Estimates from a network trained on simulations for real and hypothetical materials.

Task: estimate the ML-r2SCAN+rVV10 result for CaZrO3(100)/BaO2(001).
Answer: shortest distance across the interface 2.34 angstrom

Q: What does ML-r2SCAN+rVV10 give for Ag(110)/TiW(100) [bcc (100)]?
A: The shortest distance across the interface is 2.69 angstrom.

Q: What does ML-r2SCAN+rVV10 give for ZrN(100)/IrP3(110)?
A: The shortest distance across the interface is 2.34 angstrom.

Q: What does ML-r2SCAN+rVV10 give for AgI(111)B/NiSi(001)?
A: The shortest distance across the interface is 2.43 angstrom.

Task: estimate the ML-r2SCAN+rVV10 result for PtO2(010)/PbS(100).
Answer: shortest distance across the interface 2.23 angstrom

Task: estimate the ML-r2SCAN+rVV10 result for BiInO3(010)/Sb2S3(100).
Answer: shortest distance across the interface 2.03 angstrom

Q: What does ML-r2SCAN+rVV10 give for MoN(10-10)/MoB2(10-14)?
A: The shortest distance across the interface is 1.62 angstrom.

Q: What does ML-r2SCAN+rVV10 give for SiC2N4(110)/PtGeSe(010)?
A: The shortest distance across the interface is 2.05 angstrom.

Q: What does ML-r2SCAN+rVV10 give for Sc2S3(001)/cubic C(110)?
A: The shortest distance across the interface is 1.90 angstrom.

Task: estimate the ML-r2SCAN+rVV10 result for Nb(110)/Ca2SnO4(101).
Answer: shortest distance across the interface 2.02 angstrom

Q: What does ML-r2SCAN+rVV10 give for CrO2(100)/MoSe2(0001)?
A: The shortest distance across the interface is 2.99 angstrom.

Task: estimate the ML-r2SCAN+rVV10 result for SrBiO3(011)/MgAl2C2(10-11).
Answer: shortest distance across the interface 1.71 angstrom

Task: estimate the ML-r2SCAN+rVV10 result for Hf2S(10-10)/Nb2GaC(0001).
Answer: shortest distance across the interface 2.52 angstrom

Task: estimate the ML-r2SCAN+rVV10 result for LaGa2(0001)/Ga2AsP(001) [zincblende (100)].
Answer: shortest distance across the interface 2.77 angstrom

Q: What does ML-r2SCAN+rVV10 give for CsCl(110)/PtAl(100)?
A: The shortest distance across the interface is 2.48 angstrom.

Q: What does ML-r2SCAN+rVV10 give for NaH(100)/Ta3N5(001)?
A: The shortest distance across the interface is 1.90 angstrom.